Estimated by a model fitted to DFT

α-GaN, (Mg_Ga + Sr_Ga) complex
functional: surrogate HSE06 hybrid DFT
binding energy (positive if they attract) (Mg_Ga(-1) + Sr_Ga(-1) → Mg_Ga–Sr_Ga(-2)): -0.45 eV

wurtzite ZnO [P63mc], Sb on Zn's site next to Sn on Zn's site
functional: surrogate HSE06 hybrid DFT
remark: shallow levels aren't counted
transition level above valence band (+5/+3): 0.84 eV

β-Ga2O3 [#12], (In_Ga + Zn_Ga) complex
functional: surrogate HSE06 hybrid DFT
binding energy (positive if they attract) (between neutral defects): 0.03 eV

LiTaO3 [#161], interstitial antimony diffusion, rhombohedral, net charge +5
functional: surrogate HSE06 hybrid DFT
migration barrier: 3.51 eV

In2O3 [#206], interstitial nitrogen diffusion, bixbyite, singly negative
functional: ML-HSE06 hybrid DFT
migration barrier: 2.03 eV

monoclinic ZrO2 [#14], (Sc_Zr + Cl_i) complex
functional: ML-HSE06 hybrid DFT
binding energy (positive if they attract) (Fermi level at the conduction band's bottom): 0.17 eV

3C-SiC [#216], (As_C + Bi_Si) complex
functional: estimated HSE06 hybrid DFT
remark: shallow levels aren't counted
transition level above valence band (+2/+1): 2.04 eV

alpha-quartz SiO2, (Sc_Si + Cu_i) complex
functional: surrogate HSE06 hybrid DFT
binding energy (positive if they attract) (Sc_Si(-1) + Cu_i(-1) → Sc_Si–Cu_i(-2)): -0.11 eV

Al2O3 [#12], interstitial tantalum diffusion, θ-phase, doubly positive
functional: ML-r2SCAN meta-GGA
migration barrier: 1.48 eV

monoclinic HfO2, (Li_Hf + Ta_Hf) complex
functional: surrogate HSE06 hybrid DFT
binding energy (positive if they attract) (Fermi level at the host's own trapped hole's level): -0.03 eV

zinc-blende SiGe [F-43m], As on Si's site next to Ca on Si's site, an ordered alloy
functional: surrogate HSE06 hybrid DFT
binding energy (positive if they attract) (As_Si(+1) + Ca_Si(0) → As_Si–Ca_Si(+1)): 0.24 eV

hexagonal La2O3 [#164], (Ca_La + Hf_La) complex
functional: estimated HSE06 hybrid DFT
binding energy (positive if they attract) (Ca_La(-1) + Hf_La(-1) → Ca_La–Hf_La(-2)): 0.17 eV

Si [Fd-3m], Pd migration by the interstitial mechanism, diamond-cubic, charge +2
functional: estimated r2SCAN meta-GGA
migration barrier: 0.66 eV

β-Si3N4 [#176], (Al_Si + O_i) complex
functional: surrogate HSE06 hybrid DFT
binding energy (positive if they attract) (Al_Si(-1) + O_i(0) → Al_Si–O_i(-1)): 0.37 eV

zircon-type HfSiO4, (Sc_Si + W_Si) complex
functional: ML-estimated HSE06 hybrid DFT
binding energy (positive if they attract) (Sc_Si(-1) + W_Si(0) → Sc_Si–W_Si(-1)): 0.08 eV

CaF2 [#225], (Ba_Ca + N_F) complex
functional: surrogate HSE06 hybrid DFT
binding energy (positive if they attract) (Ba_Ca(0) + N_F(-1) → Ba_Ca–N_F(-1)): 0.21 eV